Surrogate-model predictions

fcc Rh(111) on an orthorhombic KAuO₂(010) substrate by ML-r2SCAN+rVV10 (remark: this method failed a lab check: work of separation) → work of separation 0.4 J/m²
Pm-3m LiTl(100) on Fd-3m PrMg2(100) by ML-r2SCAN+rVV10 → work of separation 1.6 J/m²
P-6m2 NbN(10-10) on R3m MoS2(0001) by ML-r2SCAN+rVV10 (remark: this method failed a lab check: work of separation) → work of separation 0.5 J/m²
cubic RbF(100) on a trigonal Er₂O₂Se(0001) substrate by ML-r2SCAN+rVV10 → work of separation 0.4 J/m²